WB on InGaP2(001) | ML-DFT-r2SCAN | interfacial energy γ 1.67 J/m^2
Mo₃Si in contact with N-terminated diamond(001) | ML-DFT-r2SCAN | interfacial energy γ 3.23 J/m^2
Ni2P on Ge(111) | ML-DFT-r2SCAN | interfacial energy γ 0.65 J/m^2
CaGe in contact with Ge(001) | ML-DFT-r2SCAN | interfacial energy γ 0.53 J/m^2
Al in contact with CdZnTe₂(001) | ML-DFT-r2SCAN | interfacial energy γ 0.75 J/m^2
CaAg in contact with GaAs(110) | ML-DFT-r2SCAN | interfacial energy γ -0.92 J/m^2
RhO₂ in contact with ZnSe(110) | ML-DFT-r2SCAN | interfacial energy γ -0.53 J/m^2
PdSb₂ in contact with ZnTe(110) | ML-DFT-r2SCAN | interfacial energy γ 0.87 J/m^2
V₂H in contact with InP(110) | ML-DFT-r2SCAN | interfacial energy γ 0.47 J/m^2
ScNi in contact with AlGaN₂(0001) | ML-DFT-r2SCAN | interfacial energy γ -0.57 J/m^2
Hf5Sn3 on Si(111) | ML-DFT-r2SCAN | interfacial energy γ 0.28 J/m^2
TiPdGe in contact with Ge(111) | ML-DFT-r2SCAN | interfacial energy γ 0.84 J/m^2
Hf₅Sn₃ in contact with GaSb(110) | ML-DFT-r2SCAN | interfacial energy γ 0.35 J/m^2
Pt₃Te₄ in contact with In₂AsP(001) | ML-DFT-r2SCAN | interfacial energy γ 0.52 J/m^2
WSi₂ in contact with GaAs(110) | ML-DFT-r2SCAN | interfacial energy γ 1.95 J/m^2
ErAu in contact with Si(111), with interfacial Bi | ML-DFT-r2SCAN | interfacial energy γ 0.50 J/m^2
YCu₅ in contact with 3C-SiC(110) | ML-DFT-r2SCAN | interfacial energy γ 1.83 J/m^2
LaPd5 on Si(110), with segregated C | ML-DFT-r2SCAN | interfacial energy γ -0.53 J/m^2
TaMoN in contact with ZnO(0001) | ML-DFT-r2SCAN | interfacial energy γ -2.75 J/m^2
VCoSi in contact with ZnO(0001) | ML-DFT-r2SCAN | interfacial energy γ 0.73 J/m^2
Zr₃Si₂ in contact with Ga₂AsP(001) | ML-DFT-r2SCAN | interfacial energy γ 0.12 J/m^2
Pt₂Ga₃ in contact with c-BN(001) | ML-DFT-r2SCAN | interfacial energy γ 4.42 J/m^2
ErGa2 on InP(001) | ML-DFT-r2SCAN | interfacial energy γ -0.07 J/m^2
Mo₃S₄ in contact with BAs(001) | ML-DFT-r2SCAN | interfacial energy γ 0.75 J/m^2
Cd in contact with AlGaAs₂(001) | ML-DFT-r2SCAN | interfacial energy γ 0.59 J/m^2
V₃Si in contact with diamond(110) | ML-DFT-r2SCAN | interfacial energy γ 3.17 J/m^2
Hf₂Si in contact with F-terminated diamond(001) | ML-DFT-r2SCAN | interfacial energy γ -1.76 J/m^2
CuTe in contact with α-Ga₂O₃(0001) | ML-DFT-r2SCAN | interfacial energy γ 1.27 J/m^2
TiCu in contact with O-terminated diamond(001) | ML-DFT-r2SCAN | interfacial energy γ -5.84 J/m^2
Zn on diamond(110) | ML-DFT-r2SCAN | interfacial energy γ 3.83 J/m^2
Zr3Cu4Si2 on 3C-SiC(110) | ML-DFT-r2SCAN | interfacial energy γ 1.92 J/m^2
YPd₃ in contact with 6H-SiC(0001) | ML-DFT-r2SCAN | interfacial energy γ 1.31 J/m^2